YPS (Y2Si2O7) in C2/m, monoclinic, H interstitial, in the growth environment that most promotes this defect | ML-r2SCAN with HSE06 band edges (remark: further charges may be stable) | E_f(q = -1, E_F = E_VBM) 6.34 eV
BaPt2S3 in P4_12_12, tetragonal, C at the S position, in the growth environment that most promotes this defect | ML-r2SCAN with HSE06 band edges (remark: further charges may be stable) | E_f(q = -1, E_F = E_VBM) 5.01 eV
CaAl2Si2O8 in P-1, C on O's site, in the growth that favours it most | ML-r2SCAN with HSE06 band edges (remark: further charges may be stable) | E_f(q = -1, E_F = E_VBM) 8.41 eV
Ca3In2P4 in C2/c, monoclinic, Ca vacancy, in the growth environment that most promotes this defect | ML-r2SCAN with HSE06 band edges (remark: further charges may be stable) | E_f(q = -1, E_F = E_VBM) 2.36 eV
GaP4 in P-1, N on P's site, in the growth that favours it most | ML-r2SCAN with HSE06 band edges (remark: further charges may be stable) | E_f(q = -1, E_F = E_VBM) 2.76 eV
Sr4Hf3SnO12 in P-1, triclinic, Pm at the Sr position, in the growth environment that most promotes this defect | ML-r2SCAN with HSE06 band edges (remark: further charges may be stable) | E_f(q = -1, E_F = E_VBM) 7.10 eV
titanium(IV) oxide (TiO2) in P2_1/c, monoclinic, Al at the Ti position, in the growth environment that most promotes this defect | ML-r2SCAN with HSE06 band edges (remark: further charges may be stable) | E_f(q = -1, E_F = E_VBM) 2.72 eV
AgGa3As2S2 in P-4m2, tetragonal, C at the As position, in the growth environment that most promotes this defect | ML-r2SCAN with HSE06 band edges (remark: further charges may be stable) | E_f(q = -1, E_F = E_VBM) 2.57 eV
Na14Ca2O9 in P-3, trigonal, O self-interstitial, in the growth environment that most promotes this defect | ML-r2SCAN with HSE06 band edges (remark: further charges may be stable) | E_f(q = -1, E_F = E_VBM) 3.64 eV
Ba3S4I2 in C2/c, monoclinic, H interstitial, in the growth environment that most promotes this defect | ML-r2SCAN+rVV10 with HSE06 band edges (remark: further charges may be stable) | E_f(q = -1, E_F = E_VBM) 2.75 eV
ZnBe3Te4 in P-43m, Cu on Be's site, in the growth that favours it most | ML-r2SCAN with HSE06 band edges (remark: further charges may be stable) | E_f(q = -1, E_F = E_VBM) 1.04 eV
CdGeAs2 in I-42d, Ge vacancy, in the growth that favours it most | ML-r2SCAN+rVV10 with HSE06 band edges (remark: further charges may be stable) | E_f(q = -1, E_F = E_VBM) 2.46 eV
ordered In0.2Al0.8Sb in Imm2, orthorhombic, Si at the Al position, in the growth environment that most promotes this defect | ML-r2SCAN+rVV10 with HSE06 band edges (remark: further charges may be stable) | E_f(q = -1, E_F = E_VBM) 2.80 eV
Cs3AlH6 in Cmc21, interstitial Cs, in the growth that favours it most | ML-r2SCAN with HSE06 band edges (remark: further charges may be stable) | E_f(q = -1, E_F = E_VBM) 6.31 eV
Al2S3 in Pbcn, interstitial S, in the growth that favours it most | ML-r2SCAN with HSE06 band edges (remark: further charges may be stable) | E_f(q = -1, E_F = E_VBM) 5.65 eV
HgGa4P4S in R3m, rhombohedral, Ga vacancy, in the growth environment that most promotes this defect | ML-r2SCAN with HSE06 band edges (remark: further charges may be stable) | E_f(q = -1, E_F = E_VBM) 3.36 eV
SrAl2Ge2O8 in C2/c, Al on Sr's site, in the growth that favours it most | ML-r2SCAN with HSE06 band edges (remark: further charges may be stable) | E_f(q = -1, E_F = E_VBM) 7.75 eV
tellurium(VI) oxide (TeO3) in P2_1/c, monoclinic, O self-interstitial, in the growth environment that most promotes this defect | ML-r2SCAN with HSE06 band edges (remark: further charges may be stable) | E_f(q = -1, E_F = E_VBM) 6.89 eV
luzonite-type In0.25Ga0.75As, Ta at the Ga position, in the growth environment that most promotes this defect | ML-r2SCAN+rVV10 with HSE06 band edges (remark: further charges may be stable) | E_f(q = -1, E_F = E_VBM) 4.14 eV
strontium orthogermanate (Sr2GeO4) in Fddd, orthorhombic, N at the O position, in the growth environment that most promotes this defect | ML-r2SCAN with HSE06 band edges (remark: further charges may be stable) | E_f(q = -1, E_F = E_VBM) 5.55 eV
C17H14O5S in P-1, N on S's site, in the growth that favours it most | ML-r2SCAN with HSE06 band edges (remark: further charges may be stable) | E_f(q = -1, E_F = E_VBM) 5.43 eV
In6Cu2Sn2As8S17 in P6_3, hexagonal, Cu vacancy, in the growth environment that most promotes this defect | ML-r2SCAN with HSE06 band edges (remark: further charges may be stable) | E_f(q = -1, E_F = E_VBM) 1.00 eV
Ge3F8 in P2_1/c, monoclinic, O at the F position, in the growth environment that most promotes this defect | ML-r2SCAN+rVV10 with HSE06 band edges (remark: further charges may be stable) | E_f(q = -1, E_F = E_VBM) 3.45 eV
BiTeO4 in C2, monoclinic, N at the O position, in the growth environment that most promotes this defect | ML-r2SCAN with HSE06 band edges (remark: further charges may be stable) | E_f(q = -1, E_F = E_VBM) 5.52 eV
LiAuF4 in C2/c, interstitial H, in the growth that favours it most | ML-r2SCAN with HSE06 band edges (remark: further charges may be stable) | E_f(q = -1, E_F = E_VBM) 5.24 eV
Ba3Zr2O7 in I4/mmm, N on O's site, in the growth that favours it most | ML-r2SCAN with HSE06 band edges (remark: further charges may be stable) | E_f(q = -1, E_F = E_VBM) 3.77 eV
TlGaS3 in Cmc2_1, orthorhombic, S-on-Ga antisite defect, in the growth environment that most promotes this defect | ML-r2SCAN+rVV10 with HSE06 band edges (remark: further charges may be stable) | E_f(q = -1, E_F = E_VBM) 2.45 eV
Nd10S19 in P4_2/n, tetragonal, N at the S position, in the growth environment that most promotes this defect | ML-r2SCAN with HSE06 band edges (remark: further charges may be stable) | E_f(q = -1, E_F = E_VBM) 3.70 eV
Ag2CdSnSeS3 in Cm, monoclinic, As at the Se position, in the growth environment that most promotes this defect | ML-r2SCAN+rVV10 with HSE06 band edges (remark: further charges may be stable) | E_f(q = -1, E_F = E_VBM) 2.08 eV
InBiS in C2/m, monoclinic, S vacancy, in the growth environment that most promotes this defect | ML-r2SCAN+rVV10 with HSE06 band edges (remark: further charges may be stable) | E_f(q = -1, E_F = E_VBM) 2.28 eV
dicalcium silicide (Ca2Si) in Pnma, orthorhombic, Li at the Ca position, in the growth environment that most promotes this defect | ML-r2SCAN with HSE06 band edges (remark: further charges may be stable) | E_f(q = -1, E_F = E_VBM) 0.70 eV
ordered Mg0.5Hg0.5Se in P-4m2, tetragonal, H interstitial, in the growth environment that most promotes this defect | ML-r2SCAN+rVV10 with HSE06 band edges (remark: further charges may be stable) | E_f(q = -1, E_F = E_VBM) 3.46 eV